Wherever a method is named below, the value is a machine-learned estimate of what it would give, not a calculation or measurement. Some random noise has been added.

Using ML-r2SCAN, we find that the segregation energy (negative when the best interface site is more stable than a site inside the semiconductor) for one Mn atom in an interstitial position sitting between the VNi2Ga (relaxed from COD 1522462) film and the SiGe(110) surface (remark: an idealized interface) is about -2.3 eV.
The ML-r2SCAN data give the relaxed work of separation (impurity left on the energetically preferred surface) for the Rh(111)/LiGaO2(010) (β-NaFeO2 structure) boundary decorated with B at a dose of 5.0e14 cm^-2 (remark: not checked against measurements) as about 2.81 J/m².
For Sn(100) deposited over S at 12.4 atoms per nm² on rock salt-type NbN(001) (remark: not checked against measurements), we find the ML-r2SCAN relaxed work of separation (impurity left on the energetically preferred surface) to be 0.1 J/m2.
Entry for an overlayer of Na(110) on bixbyite-type Sc2O3(110) with Si at an areal density of 10.3 nm^-2 at the buried interface (remark: not checked against measurements): ML-r2SCAN film-substrate work of separation (including relaxation, with the impurity remaining on the surface where it is more stable) = 0.80 J/m².
Question: For one Cu atom in an interstitial position immediately neighbouring the N_O substitutional defect in hafnon, HfSiO4, what is the pairing energy (isolated neutral defects minus neutral pair, positive if bound) in ML-HSE06? Answer: 4.94 eV.
According to ML-r2SCAN+rVV10, the interfacial work of separation (both surfaces relaxed, impurity retained by the one that binds it more strongly) for Pt(111) on O-ended PtCoO2(0001) (delafossite structure) with B at a coverage of 3/4 ML trapped beneath the film (remark: this method has passed no lab check, and failed one on pairs that react) equals 5.2 J/m².
Applied to Mg at a site normally held by Si at the interface of Ni2B (relaxed from COD 1511265) on Si(001) (remark: an idealized interface), ML-r2SCAN gives the segregation energy (minimum dopant energy over interface sites minus its energy within the semiconductor) as about -2.9 eV.
The ML-r2SCAN data give the work of separation after relaxation for a film of Ba(110) on TiC(110) (rock salt structure) with F at 14.2 atoms per nm² at the interface (remark: not checked against measurements) as 0.97 J/m².
Checked the ML-r2SCAN+rVV10 work of separation after relaxation for Cu(111) bonded to TaN-ended ε-TaN-type TaN(11-21) with F impurities at 5.7e14 cm⁻² in between (remark: this method has passed no lab check, and failed one on pairs that react) and got 0.4 J/m².
